Estimates, from a fitted model

For each compound: ML-estimated atomic volume [Å³]; ML-estimated enthalpy of formation [eV atom⁻¹]
CuH₂Mn₃O₈Se 11.05 -1.5
Li₃Cr₃Ge₂F₁₂ 12.16 -2.7
SrTe₅H₄N₂O₅ 17.37 -0.8
Ge₃Te [#82] 24.0 -0.04
La₁₅Si₁₉B₁₄ 18.73 -0.69
S₃Zn₃RbF₂₀ 14.02 -2.1
YScIn 25.8 -0.55
C₁₈H₁₀F₆AgS₄ 12.18 -0.24